Rough figures, taken from calculations and perturbed at random

approximate HSE run on wurtzite GaN (space group P63mc), Ca on Ga's site next to Fe on Ga's site finished: complex binding energy (isolated defects minus complex) for Fermi level at the valence band maximum = 0.64 eV
approximate HSE run on zinc-blende gallium arsenide, nearest-neighbor C(As)–Mg(Ga) pair finished: complex binding energy (isolated defects minus complex) for neutral pair from neutral constituents = -0.34 eV
approximate HSE run on β-Si3N4 (space group P63/m), Si on N's site next to interstitial H finished: complex binding energy (isolated defects minus complex) for Si(N)^- + H(i)^+ ⇌ (Si(N)-H(i))^0 = 2.01 eV
approximate HSE run on rutile tin dioxide (space group P4_2/mnm), nearest-neighbor Sb(Sn)–V(O) pair finished: complex binding energy (isolated defects minus complex) for Fermi level at the valence band maximum = -0.56 eV
approximate HSE run on cubic indium phosphide (space group F-43m), nearest-neighbor P(In)–P(In) pair finished: complex binding energy (isolated defects minus complex) for neutral pair from neutral constituents = 1.03 eV
approximate HSE run on wurtzite beryllium oxide, nearest-neighbor V(Be)–H(i) pair finished: complex binding energy (isolated defects minus complex) for V(Be)^2- + H(i)^+ ⇌ (V(Be)-H(i))^- = 3.91 eV
approximate HSE run on cubic scandium oxide (space group Ia-3), nearest-neighbor Al(Sc)–N(O) pair finished: complex binding energy (isolated defects minus complex) for Al(Sc)^0 + N(O)^4+ ⇌ (Al(Sc)-N(O))^4+ = 0.78 eV
approximate HSE run on monoclinic HfO2 (space group P21/c), Si on Hf's site next to a vacancy of O (remark: some electrons of Si_Hf(-2) may be the host's own) finished: complex binding energy (isolated defects minus complex) for Si(Hf)^2- + V(O)^0 ⇌ (Si(Hf)-V(O))^2- = 0.96 eV
approximate HSE run on MgO (space group Fm-3m), F on O's site next to N on O's site finished: complex binding energy (isolated defects minus complex) for F(O)^+ + N(O)^+ ⇌ (F(O)-N(O))^2+ = -0.65 eV
approximate HSE run on bixbyite indium oxide, nearest-neighbor Sn(In)–H(i) pair finished: complex binding energy (isolated defects minus complex) for neutral pair from neutral constituents = -0.59 eV
approximate HSE run on diamond cubic Si (space group Fd-3m), Al on Si's site next to Pt on Si's site finished: complex binding energy (isolated defects minus complex) for Al(Si)^- + Pt(Si)^+ ⇌ (Al(Si)-Pt(Si))^0 = 1.38 eV
approximate HSE run on tetragonal SrTiO3 (space group I4/mcm), Al on Ti's site next to Nb on Ti's site (remark: sensitive to the host's soft mode; the perfect host can distort, which the reference lacks) finished: complex binding energy (isolated defects minus complex) for Al(Ti)^- + Nb(Ti)^+ ⇌ (Al(Ti)-Nb(Ti))^0 = -0.49 eV